ML estimates for possibly hypothetical materials (not first-principles results).

1. Mg2Ni4PtAs3 [P-4m2]: ML-DFT-r2SCAN formation energy per atom -0.4 eV atom⁻¹
2. Y9SiGeAuS [P-3m1, #164]: ML-DFT-r2SCAN formation energy per atom -0.8 eV atom⁻¹
3. amorphous Al2O3 covered by Fe3Ca: ML-DFT-r2SCAN (remark: a learned potential made the glass; this method failed a lab check) effective work function (EWF) 3.3 eV
4. palmierite (K2Pb(SO4)2), F_O center, in the growth regime where the defect forms most readily: ML-r2SCAN with HSE06 band edges (remark: further charges may be stable) formation energy for EF in the middle of the band gap 1.0 eV
5. K(110)/andalusite-type Al2SiO5(101) interface: ML-r2SCAN+rVV10 (remark: this method failed a lab check) ideal work of separation 0.6 J m⁻²
6. amorphous As27Se55Te18: ML-r2SCAN with HSE06's shift (remark: a learned potential made the glass; this method failed a lab check) estimated Tauc-plot optical bandgap 1.2 eV
7. magnesium nickel germanide (Mg2Ni2Ge3) [C2/m, #12]: ML-DFT-r2SCAN B0 98 GPa
8. junction between Ge and Si0.6875Ge0.28125Sn0.03125, strained to GaP (001): ML-HSE06 with spin–orbit coupling (remark: this method failed a lab check) Ev(Ge) - Ev(Si0.6875Ge0.28125Sn0.03125) 0.6 eV
9. strontium calcium molybdenum oxide (Sr2CaMoO6) [P21/c, #14], Co_Ca center, in the growth regime where the defect forms most readily: ML-r2SCAN with HSE06 band edges (remark: further charges may be stable) formation energy for EF in the middle of the band gap -0.3 eV
10. cadmium tin fluoride (CdSnF6) [R-3, #148], Cr_Sn center: ML-DFT-HSE06 (remark: further charges may be stable) (+/0) charge transition level above the VBM 1.5 eV
11. Sr18Ca6ZrSb3Pt12 [Cm, #8]: ML-DFT-r2SCAN formation energy per atom -0.8 eV atom⁻¹
12. Ca2InTeO6 [P-6m2, #187]: ML-DFT-r2SCAN estimated energy band gap 0.0 eV
13. In0.4375Al0.5625As/ZnSe0.6875Te0.3125 on GaAs(110): ML-HSE06 with spin–orbit coupling (remark: this method failed a lab check) Ev(In0.4375Al0.5625As) - Ev(ZnSe0.6875Te0.3125) 0.3 eV
14. BaZnPd [P-6m2]: ML-r2SCAN+rVV10 formation energy per atom -0.5 eV atom⁻¹
15. P63/mmc Ta4AlC3(0001) on P42/mnm MgSb2O6(001): ML-r2SCAN+rVV10 with HSE06 band edges (remark: this method failed a lab check) φBn 0.2 eV
16. strontium silver selenide (SrAg2Se2) [I4/mmm, #139]: ML-DFT-r2SCAN estimated energy band gap 0.8 eV
17. NaAlH4 [Imma]: ML-DFT-r2SCAN isotropic average of the lattice thermal conductivity tensor at 300 K without isotopic disorder (phonon Boltzmann equation, r2SCAN meta-GGA) 2.9 W/(m K)
18. Y2FeCo3Si2Pt2 [P3m1, #156]: ML-DFT-PBEsol rigidity modulus 61 GPa
19. bcc Cr, dilute limit of La doping: ML-DFT-r2SCAN heat of solution ΔH_sol from the pure element 4.8 eV
20. titanium tantalum oxide (TiTa3O6) [R-3, #148]: ML-DFT-HSE06 optical permittivity ε_opt 8
21. junction between Ge0.75Si0.25 and Ge0.90625Si0.09375, strained to Si0.71875Ge0.28125 (001): ML-HSE06 with spin–orbit coupling (remark: this method failed a lab check) Ec(Si0.09375Ge0.90625) - Ec(Si0.25Ge0.75) 0.1 eV
22. Zn2Mo3As3 [P-6m2], neutral As vacancy, As-rich: ML-DFT-r2SCAN E_form 2.5 eV
23. Hf3C2O [P3m1, #156]: ML-DFT-r2SCAN resistivity ρ at 300 K 25 uOhm cm
24. strontium europium aluminum hydride (SrEuAl6H16) [P-1, #2]: ML-DFT-r2SCAN B0 26 GPa
25. TlIBr4 [C2/c, #15]: ML-HSEsol estimated energy band gap 2.2 eV
26. Li6WN4 [P42/nmc]: ML-DFT-r2SCAN hole effective mass mp* 1.8 m₀
27. CaSiO3 [R-3m], at 300 K: ML-DFT-r2SCAN lattice thermal conductivity κl in the absence of isotopic disorder 11 W/(m K)
28. magnesium cadmium mercury telluride (MgCd4HgTe6) [P-1, #2]: ML-r2SCAN+rVV10 (remark: without LO-TO splitting) highest phonon wavenumber at q = 0 (without LO–TO splitting) 247 cm⁻¹
29. barium strontium cobalt fluoride (BaSrCoF6) [P-31c, #163], (0001) surface plane, from the bulk band edges: ML-r2SCAN+U IP 5.6 eV
30. monolayer PtTe2 on PdTe2: ML-r2SCAN+rVV10 unrelaxed work of separation W_sep 0.4 J m⁻²
31. Cs2Pb2SF20 [R-3, #148]: ML-DFT-r2SCAN me* 3 m₀
32. junction between Hg0.625Zn0.375S0.8125Te0.1875 and GaSb0.1875As0.8125, strained to InP (001): ML-HSE06 with spin–orbit coupling (remark: this method failed a lab check) Ev(Hg0.625Zn0.375S0.8125Te0.1875) - Ev(GaAs0.8125Sb0.1875) -0.7 eV